ML-r²SCAN gives hexagonal BBeMg₂N₃ [P6₃/mmc] a direction-averaged phonon thermal conductivity of the isotopically pure crystal at 300 K from the Boltzmann transport equation with r2SCAN of 46 W m⁻¹ K⁻¹.
ML-r²SCAN+rVV10 predicts that rhombohedral Ag₃P₂Rb₃ [R-3m] has a direction-averaged phonon thermal conductivity of the isotopically pure crystal at 300 K from the Boltzmann transport equation with r2SCAN of 0.85 W m⁻¹ K⁻¹.
ML-r²SCAN gives monoclinic As₂Ca₄CsNaSi [P2/m] (temperature: 300) a direction-averaged phonon thermal conductivity of the isotopically pure crystal at 300 K from the Boltzmann transport equation with r2SCAN of 1.34 W m⁻¹ K⁻¹.
ML-r²SCAN gives rhombohedral Ac₂Al₂HgSe₅ [R-3c] a direction-averaged phonon thermal conductivity of the isotopically pure crystal at 300 K from the Boltzmann transport equation with r2SCAN of 0.72 W m⁻¹ K⁻¹.
ML-r²SCAN+rVV10 predicts that cubic ordered Cd₀.₇₅Hg₀.₂₅Te [P-43m] has a direction-averaged phonon thermal conductivity of the isotopically pure crystal at 300 K from the Boltzmann transport equation with r2SCAN of 1.23 W m⁻¹ K⁻¹.
ML-r²SCAN+rVV10 predicts that monoclinic As₆Cd₇Sb₄Zn₄ [C2] (temperature: 300) has a direction-averaged phonon thermal conductivity of the isotopically pure crystal at 300 K from the Boltzmann transport equation with r2SCAN of 0.94 W m⁻¹ K⁻¹.
ML-r²SCAN+rVV10 predicts that orthorhombic AgInSiTe₄ [Fmm2] (at 300 K) has a κL (isotopically pure) of 1.47 W m⁻¹ K⁻¹.
ML-r²SCAN gives rhombohedral Bi₃InSr₃ [R3c] (temperature: 300) a direction-averaged phonon thermal conductivity of the isotopically pure crystal at 300 K from the Boltzmann transport equation with r2SCAN of 0.85 W m⁻¹ K⁻¹.
ML-r²SCAN predicts that orthorhombic IrO₆SrY₂ [Cmme] (at 300 K) has a κL (isotopically pure) of 6.0 W m⁻¹ K⁻¹.
ML-r²SCAN predicts that C4H2P2OCl4 [P-421m] has a direction-averaged phonon thermal conductivity of the isotopically pure crystal at 300 K from the Boltzmann transport equation with r2SCAN of 0.92 W m⁻¹ K⁻¹.
ML-r²SCAN+rVV10 predicts that tetragonal AgAl₂AsSe₂ [I-4m2] has a direction-averaged phonon thermal conductivity of the isotopically pure crystal at 300 K from the Boltzmann transport equation with r2SCAN of 1.98 W m⁻¹ K⁻¹.
ML-r²SCAN gives monoclinic F₁₁O₅Y₇ [C2] (at 300 K) a κL (isotopically pure) of 2.97 W m⁻¹ K⁻¹.
ML-r²SCAN predicts that CuScO2 [P63/mmc] (at 300 K) has a κL (isotopically pure) of 26.1 W m⁻¹ K⁻¹.
ML-r²SCAN predicts that monoclinic C₁₄H₈AgN₅ [C2/c] has a direction-averaged phonon thermal conductivity of the isotopically pure crystal at 300 K from the Boltzmann transport equation with r2SCAN of 1.23 W m⁻¹ K⁻¹.
ML-r²SCAN predicts that Sr9Ge3W16S44 [P3] (temperature: 300) has a direction-averaged phonon thermal conductivity of the isotopically pure crystal at 300 K from the Boltzmann transport equation with r2SCAN of 2.00 W m⁻¹ K⁻¹.
ML-r²SCAN predicts that tetragonal AgLaOPo [P4/nmm] has a direction-averaged phonon thermal conductivity of the isotopically pure crystal at 300 K from the Boltzmann transport equation with r2SCAN of 1.37 W m⁻¹ K⁻¹.
ML-r²SCAN predicts that monoclinic yttrium tantalate (YTaO₄) [P2/c] (at 300 K) has a κL (isotopically pure) of 7.0 W m⁻¹ K⁻¹.
ML-r²SCAN gives rhombohedral CaO₂₄Ti₄V₆ [R-3] (at 300 K) a κL (isotopically pure) of 1.64 W m⁻¹ K⁻¹.
ML-r²SCAN predicts that trigonal BiNbO₆Zr [P-31c] (at 300 K) has a κL (isotopically pure) of 1.71 W m⁻¹ K⁻¹.
ML-r²SCAN predicts that tetragonal Hg₂In₃Te₈Tl₃ [P-4] has a direction-averaged phonon thermal conductivity of the isotopically pure crystal at 300 K from the Boltzmann transport equation with r2SCAN of 0.284 W m⁻¹ K⁻¹.
ML-r²SCAN+rVV10 predicts that orthorhombic BaCaSb₂Sn [Cmc2₁] (at 300 K) has a κL (isotopically pure) of 0.76 W m⁻¹ K⁻¹.
ML-r²SCAN+rVV10 predicts that orthorhombic CuHgPS₄ [Pna2₁] (temperature: 300) has a direction-averaged phonon thermal conductivity of the isotopically pure crystal at 300 K from the Boltzmann transport equation with r2SCAN of 0.79 W m⁻¹ K⁻¹.
ML-r²SCAN gives TiMo3S6 [R32] (temperature: 300) a direction-averaged phonon thermal conductivity of the isotopically pure crystal at 300 K from the Boltzmann transport equation with r2SCAN of 15.4 W m⁻¹ K⁻¹.
ML-r²SCAN predicts that Y6AlGaTe3Se9 [P1] (at 300 K) has a κL (isotopically pure) of 1.05 W m⁻¹ K⁻¹.